Estimates, from a fitted model

For each compound: ML-estimated band gap energy [electronvolts]; ML-estimated hardness [gigapascals]; ML-estimated heat of formation [eV per atom]; ML-estimated bulk modulus [GPa]; ML-estimated Debye temperature [K]
NaNbS7Se2 1.68 1.4 -0.60 20.6 214
Tl3SbBr5.96Cl0.04 (P4_2/m) 2.56 0.35 -0.81 16.9 110
Hg0.7Zn0.3Sc2Se4 1.07 2.3 -1.45 69 214
Zn2Ta0.75Nb0.25N3 2.63 10 -0.68 144 410
Al0.61Fe1.39O3 (R-3c) 2.35 11 -2.23 210 656
KFe(LiH2)4 2.64 2.7 -0.35 30.7 535
Rb2SnP2S6 2.67 0.9 -0.79 17.1 178
Pb0.4Ca0.3Sr0.3Mo0.9W0.1O4 3.49 3.4 -2.31 72 307
Ba0.9978Ca0.0022S (Fm-3m) 3.83 1.8 -2.40 47.4 243
MnPb2O6 1.19 6.4 -1.26 153 354
Si0.08Ge0.92Se2 2.27 2.1 -0.36 21.0 185
Rb2Be2SeBr8I2 2.41 0.8 -1.06 11.1 122
Rb2GeBr6 2.41 0.9 -1.34 13.5 133
Al0.85In0.15As0.4Sb0.6 1.51 4.1 -0.36 62 297
K1.9Rb0.1NaCl3 (P-3m1) 8.12 0.17 -2.22 19.8 248
Na4CoGaO5 1.88 4.3 -1.79 67 395